Estimates for ideal, clean interfaces

Formula & Functional & Remark & Interfacial work of separation [J m⁻²] \\
\hline
cubic Co (111)/tetragonal Hf$_3$Si$_2$ (100) interface & surrogate r2SCAN+rVV10 & - & 3.7 \\
Pm-3m YbIn(100) on P-31m Ta2N(0001) & surrogate r2SCAN+rVV10 & - & 3.25 \\
monoclinic NbAs$_2$ (001)/tetragonal HfO$_2$ (101) interface & surrogate r2SCAN+rVV10 & this method failed a lab check: work of separation & 1.42 \\
Pm-3m ScPt3(100) on P-6m2 NbN(10-10) & surrogate r2SCAN+rVV10 & - & 3.41 \\
Zr (0001) bonded to SrMoO$_4$ (112) (scheelite type) & surrogate r2SCAN+rVV10 & this method failed a lab check: a work of adhesion's change between two substrates & 2.46 \\
hexagonal MoP (0001)/tetragonal HfSiO$_4$ (101) interface & surrogate r2SCAN+rVV10 & this method failed a lab check: work of separation & 1.79 \\
trigonal Ta$_2$C (10$\bar{1}$0)/rhombohedral As (0001) interface & surrogate r2SCAN+rVV10 & - & 3.16 \\
In (101) bonded to PtSi (111) (MnP type) & surrogate r2SCAN+rVV10 & this method has passed no lab check, and failed one on pairs that react & 1.74 \\
hexagonal TaGe$_2$ (10$\bar{1}$0)/tetragonal ZrS (001) interface & surrogate r2SCAN+rVV10 & - & 1.42 \\
Fm-3m Pt(100) on Pm-3m YbIn(110) & surrogate r2SCAN+rVV10 & - & 4.35 \\
cubic LiZn (110)/rhombohedral ZnTiO$_3$ (10$\bar{1}$4) interface & surrogate r2SCAN+rVV10 & this method failed a lab check: work of separation & 1.31 \\
orthorhombic SrTa$_2$O$_6$ (100)/orthorhombic YScO$_3$ (100) interface & surrogate r2SCAN+rVV10 & - & 2.86 \\
trigonal Ti$_6$O (10$\bar{1}$0)/orthorhombic Sr$_2$Si (100) interface & surrogate r2SCAN+rVV10 & this method failed a lab check: work of separation & 1.84 \\
hexagonal NbAu$_2$ (10$\bar{1}$1)/cubic YMg (100) interface & surrogate r2SCAN+rVV10 & - & 3.19 \\
tetragonal Mo$_5$Ge$_3$ (110)/TiSi$_2$ (111) (Fddd) interface & surrogate r2SCAN+rVV10 & - & 3.68 \\
I41md NbP(001) on Fddd RuGa2(001) & surrogate r2SCAN+rVV10 & this method failed a lab check: work of separation & 3.93 \\
P42/ncm AuI(001) on Fm-3m Na2Te(110) & surrogate r2SCAN+rVV10 & - & 0.21 \\
hexagonal V$_2$AlC (0001)/cubic Mg$_2$Sn (111) interface & surrogate r2SCAN+rVV10 & this method failed a lab check: work of separation & 2.51 \\
Ti (0001) bonded to W-terminated WC (0001) (tungsten carbide type) & surrogate r2SCAN+rVV10 & this method has passed no lab check, and failed one on pairs that react & 5.27 \\
cubic SrMg (100)/cubic Sr$_3$SnO (100) interface & surrogate r2SCAN+rVV10 & - & 1.27 \\
hexagonal LaGa$_2$ (10$\bar{1}$1)/tetragonal Ta$_2$Si (101) interface & surrogate r2SCAN+rVV10 & - & 2.81 \\
orthorhombic FeAl$_3$Si$_2$ (001)/cubic SnF$_3$ (110) interface & surrogate r2SCAN+rVV10 & this method failed a lab check: work of separation & 2.13 \\
tetragonal Ta$_5$Ge$_3$ (110)/orthorhombic WP$_2$ (021) interface & surrogate r2SCAN+rVV10 & - & 3.75 \\
cubic TbMg (111)/hexagonal YB$_2$ (10$\bar{1}$1) interface & surrogate r2SCAN+rVV10 & - & 2.25 \\
orthorhombic Cr$_3$C (001)/rhombohedral RbErO$_2$ (10$\bar{1}$4) interface & surrogate r2SCAN+rVV10 & this method failed a lab check: work of separation & 1.45 \\
Pd(111) on Ta-ended Ta2AlC(0001) (211 MAX structure) & surrogate r2SCAN+rVV10 & this method has passed no lab check, and failed one on pairs that react & 5.45 \\
P63/mcm Zr5Si3(10-10) on Pnma LaCrO3(100) & surrogate r2SCAN+rVV10 & this method failed a lab check: work of separation & 3.37 \\
orthorhombic AlGaN$_2$ (110) [wurtzite (10-10)]/cubic CaF$_2$ (111) interface & surrogate r2SCAN+rVV10 & - & 1.16 \\
I4/mcm Nb5Si3(110) on I4/mcm BaTe2(112) & surrogate r2SCAN+rVV10 & this method failed a lab check: work of separation & 2.36 \\
trigonal SrZn$_2$P$_2$ (10$\bar{1}$1)/trigonal Se (10$\bar{1}$0) interface & surrogate r2SCAN+rVV10 & - & 0.45 \\
Pm-3m LuMg(100) on Cmcm Ta3N5(110) & surrogate r2SCAN+rVV10 & this method failed a lab check: work of separation & 2.93 \\
Hf (0001) bonded to Nb$_2$C (0001) (anti-CdI2 type) & surrogate r2SCAN+rVV10 & this method has passed no lab check, and failed one on pairs that react & 4.57 \\